Output of a DFT surrogate for real and hypothetical materials.

We ran ML-DFT-r2SCAN on K3InAs2O8 (space group #12) and found that its hole mass is 3.8 m0.

We ran ML-r2SCAN+rVV10 on ScCsGeSe3 (space group #11) and found that its hole mass is 0.99 m0.

When CaThAl2Te2O12 (space group Pmn21) is calculated with ML-DFT-r2SCAN, the hole mass is 4.4 m0.

We ran ML-r2SCAN+rVV10 on TlK2CsBr4 (space group #10) and found that its hole mass is 3.3 m0.

We ran ML-r2SCAN+rVV10 on Ca2Ba7Rb2Se10 (space group #166) and found that its hole mass is 1.12 m0.

When BaCoAs2W2O10 (space group P-1) is calculated with ML-r2SCAN+U, the hole mass is 6.3 m0.

We ran ML-r2SCAN+U on Ti2ZnO4 (space group #1) and found that its hole mass is 7.3 m0.

When Ba4La4Hf2ThPd3O22 (space group P-3m1) is calculated with ML-DFT-r2SCAN, the hole mass is 3.8 m0.